Estimated by a model fitted to DFT

## anti-ThCr2Si2-type Gd2BiO2 (103)/orthorhombic BaI2 (001) interface
ML-estimated r2SCAN+rVV10 results
remark: this method failed a lab check: work of separation
work of separation: 0.57 J/m²

## La (001)/TiSi (210) stack
ML-estimated r2SCAN+rVV10 results
remark: this method has passed no lab check, and failed one on pairs that react
work of separation: 2.14 J/m²

## P-6m2 WC(10-10) on P42/mnm TaO2(100)
ML-estimated r2SCAN+rVV10 results
work of separation: 2.14 J/m²

## R-3 Pd20Te7(01-12) on Pm-3m ThTe(100)
ML-estimated r2SCAN+rVV10 results
work of separation: 4.05 J/m²